All values below are estimates from a machine-learned model of what the named method would give, not calculations or measurements. Some random noise has been added.

In this work, the neutral complex binding energy for SiGe, ordered as zinc blende (the real alloy is random) with Na on the Si sublattice sitting right next to the Ni interstitial at the ML-HSE06 level is 1.9 eV.
Result for MgO(110) (rock salt structure) covered first with H at a coverage of 1/3 ML and then with Pd(001) (remark: this method failed a lab check: a work of adhesion's change between two substrates), ML-r2SCAN+rVV10 level, relaxed work of separation (cost per unit area of detaching the film, with the impurity on the more favourable face): 2.1 J/m².
Going by ML-r2SCAN+rVV10, the interfacial work of separation (both surfaces relaxed, impurity retained by the one that binds it more strongly) for RuAl(110)/orthorhombic perovskite-type YAlO3(100) with Mn at 5.3 atoms per nm² between film and substrate (remark: this method failed a lab check: a work of adhesion's change between two substrates) should be about 1.7 J/m².
At the ML-r2SCAN level, the segregation energy (best interface site versus semiconductor bulk, negative values favour pile-up) for one Al atom in place of a host Si atom at an interface site in the Nb3In (relaxed from COD 1538629)/Si(111) stack (remark: an idealized interface) is -1.5 eV.
We consider the nearest-neighbour configuration of Ga on the Si sublattice and an extra Al atom between lattice sites in SiGe, ordered as zinc blende (the real alloy is random) (remark: all defects neutral), for which the ML-HSE06 defect-pair binding energy is about 1.72 eV.
ML-r2SCAN+rVV10 predicts the relaxed adhesion energy (work per area to split the interface, minimized over which surface keeps the impurity) for Mo(110) on Sr-ended orthorhombic perovskite-type SrHfO3(010) with 12.0 atoms of S per square nanometre trapped beneath the film (remark: this method failed a lab check: a work of adhesion's change between two substrates) to be 0.9 J/m².
We consider a single Al interstitial at the plane of contact between Mo3Ge and Si(001) (remark: an idealized interface), for which the ML-r2SCAN dopant segregation energy is -2.7 eV.
In ML-r2SCAN, the separation energy per unit area (after relaxation, impurity kept on the side that minimizes the energy) associated with an interface holding 0.67 ML of Cr between La(111) and Hf-ended aluminium diboride-type HfB2(0001) (remark: not checked against measurements) is about 2.8 J/m2.
If you need the segregation energy (dopant energy at the best interface site minus that inside the semiconductor) for the Zn (hcp)/Si(111) heterointerface hosting interstitial Pd (remark: an idealized interface), ML-r2SCAN gives about -2.28 eV.
